Predictions of a model fitted to DFT for known or invented materials:

One indium and one rhodium atom with their lattice sites swapped in Rh$_2$In (space group Pnma) (charge: 0) was studied in ML-DFT (r2SCAN), where its energy to exchange two nearby atoms equals 1.34 eV.
Within ML-r2SCAN+rVV10 with HSE06 band edges, Im-3m Li(100) on P-4m2 InGaP2(112) [zincblende (110)] (remark: this method failed a lab check) is found to have an electron barrier of 0.58 eV.
Within ML-r2SCAN+rVV10, cubic NaBr(100) on top of cubic LiF(100) (remark: this method failed a lab check) is found to have a work of separation of 0.18 J/m².
Within ML-r2SCAN+U, a neutral O vacancy in YRu2O5 (space group Pnma) (O-rich) is found to have a formation energy of 3.74 eV.
Within ML-DFT (r2SCAN), a-Al$_2$O$_3$-SiO$_2$-HfO$_2$ (27.7 mol% SiO$_2$ and 26.3 mol% HfO$_2$, balance Al$_2$O$_3$) (remark: a learned potential made the glass) is found to have a static dielectric constant of 9.2.
A dilute Si impurity in Zr (space group P6$_3$/mmc) was studied in ML-DFT (r2SCAN), where its heat of solution from its element equals -0.98 eV.
Within an ML model of a dielectric-dependent hybrid + SOC, the Sr$_{0.5}$Pb$_{0.5}$TiO$_3$/Ba$_{0.5}$Sr$_{0.5}$TiO$_3$ heterojunction, strained to LaAlO$_3$ (001) (remark: this method failed a lab check) is found to have a hole barrier from the first layer into the second of 1.04 eV.
Cs4TaI6 (space group P4/mnc) was studied in ML-HSE06, on the structure from r2SCAN+rVV10, where its electronic permittivity in HSE06 equals 3.34.